Machine-learning estimates, not calculations

formula	space group	system	functional	remark	result
4H-SiC	-	complex of Al occupying one C site and F at an interstitial site at nearest-neighbour separation	ML-HSE06	shallow levels aren't counted	(-1/-2) level measured from the valence band maximum 2.27 eV
wurtzite AlN	P63mc	nearest-neighbor pair of manganese replacing an aluminum atom and a Hf_Al substitution	surrogate HSE06	shallow levels aren't counted	+2/+1 charge-state transition energy above the VBM 0.76 eV
2H-MoS2	P63/mmc	Mo monovacancy as a nearest neighbour of an extra Cl atom between lattice sites	ML-HSE06	shallow levels aren't counted	transition level above valence band (0/-1) 0.42 eV
bixbyite In2O3	-	W_In-Cu_i pair	estimated HSE06	shallow levels aren't counted	E(+5/+4) − E_VBM 0.52 eV
β-Ga2O3	-	Ta substituting for Ga as a nearest neighbour of the Nb-on-Ga substitution	ML-HSE06	shallow levels aren't counted	transition level above valence band (+1/0) 3.84 eV
zinc-blende InP	F-43m	Cd-on-In substitution immediately neighbouring Ag on the In sublattice	surrogate HSE06	shallow levels aren't counted	transition level above valence band (-2/-3) 0.97 eV
β-Si3N4	-	vacant Si site in the first coordination shell of P on the N sublattice	ML-predicted HSE06	shallow levels aren't counted	transition level above valence band (0/-2) 2.59 eV
cubic Y2O3	Ia-3	nearest-neighbor pair of a vacancy on the O site and Sn substituting for Y	ML-predicted HSE06	shallow levels aren't counted	(0/-1) level measured from the valence band maximum 4.16 eV